Learned estimates of DFT results for real and hypothetical materials (not calculations)

## Ge2SiAs3 [C2/m], Se on As's site, in the growth that favours it most
ML-r2SCAN+rVV10 with HSE06 band edges results
remark: further charges may be stable
formation energy with Fermi level in mid gap: 0.88 eV

## spodumene (AlLiO₆Si₂), Al_{Li}, optimal growth conditions for forming the defect
ML-r2SCAN with HSE06 band edges results
remark: further charges may be stable
formation energy with Fermi level in mid gap: 1.19 eV

## LiBC (lithium borocarbide) [No. 194], Hᵢ
an ML model of the study of a defect (r2SCAN, against HSE06's band edges) results
remark: further charges may be stable
defect's formation energy in mid-gap, under the growth that favours it: 2.03 eV

## MoS₂ (moly disulfide) [No. 160], W_{Mo}, optimal growth conditions for forming the defect
ML-r2SCAN+rVV10 with HSE06 band edges results
remark: further charges may be stable
formation energy with Fermi level in mid gap: -0.03 eV

## BeCu₂GeS₃Te [No. 8], Co_{Cu}
an ML model of the study of a defect (r2SCAN, against HSE06's band edges) results
remark: further charges may be stable
defect's formation energy in mid-gap, under the growth that favours it: 0.67 eV

## SnO (tin(II) oxide) [No. 31], Li_{Sn}
an ML model of the study of a defect (r2SCAN+rVV10, against HSE06's band edges) results
remark: further charges may be stable
defect's formation energy in mid-gap, under the growth that favours it: 0.76 eV

## LaGaO₃ (lanthanum gallium oxide) [No. 167], Hᵢ, optimal growth conditions for forming the defect
ML-r2SCAN with HSE06 band edges results
remark: further charges may be stable
formation energy with Fermi level in mid gap: 1.53 eV

## Au₃Ca₃Sb₄ [No. 220], V_{Au}, optimal growth conditions for forming the defect
ML-r2SCAN with HSE06 band edges results
remark: further charges may be stable
formation energy with Fermi level in mid gap: 0.30 eV